README: all listed values are machine-learned estimates of what the stated method would give and should not be cited as calculations or measurements. Some random noise has been added.

We report the ML-r2SCAN film-substrate work of separation (including relaxation, with the impurity remaining on the surface where it is more stable) for an overlayer of Ag(111) on K2NiF4-type Sr2TiO4(001) with 8.9 C atoms per square nanometre at the buried interface (remark: not checked against measurements) as 0.78 J/m².
Turning to the Cl interstitial where Zr5Ge3 meets Si(110) (remark: an idealized interface), the ML-r2SCAN segregation energy (energy change on moving the dopant from inside the semiconductor to its most stable interface site) amounts to about -3.52 eV.
What does ML-r2SCAN give for the interface segregation energy (lowest-energy interface site minus semiconductor bulk site) of P on the Si sublattice at the boundary between Si(111) and a film of MgGa2 (remark: an idealized interface)? -1.24 eV.
Question: For S on the P sublattice in the first coordination shell of a single Hf interstitial in GaP, what is the pair binding strength (energy by which the neutral pair lies below its separate neutral constituents) in ML-HSE06? Answer: 0.0 eV.
For reference, the ML-r2SCAN relaxed separation work (lower of the values for leaving the impurity on the film or on the substrate) for a layer of Ag(111) on a substrate of SrO(001) (rock salt structure) with 8.3 atoms/nm² of Cl sandwiched between them (remark: not checked against measurements) is about 0.64 J/m².
The ML-r2SCAN+rVV10 number for the work of adhesion (energy per area to part the interface into relaxed surfaces, leaving the impurity where the energy is lower) of FeB-type TiB(210) coated with Ti(0001), with 6.0 B atoms per square nanometre at the boundary (remark: this method has passed no lab check, and failed one on pairs that react) is 5.18 J/m².
This section concerns the 1NN complex of As at a site normally held by Zr with W at an interstitial site in ZrSiO4 (I41/amd), whose neutral binding energy (referenced to the two isolated neutral defects, positive if pairing is favoured) in ML-HSE06 is 3.26 eV.
Modelling a single Na interstitial in the interfacial region of TiAl/Ge(111) (remark: an idealized interface) with ML-r2SCAN, one finds that the segregation energy (dopant energy at the best interface site minus that inside the semiconductor) is -0.7 eV.
Density functional theory with ML-r2SCAN puts the solute segregation energy (energy with the dopant at its preferred interface site less that with it in the semiconductor) for EuSi2 on Si(110) with a single Ta interstitial at the interface (remark: an idealized interface) at about -3.3 eV.
The entry for a single Be atom replacing Ge in the interfacial region of Mo2N/Ge(001) (remark: an idealized interface) records the ML-r2SCAN bulk-to-interface segregation energy as -0.62 eV.
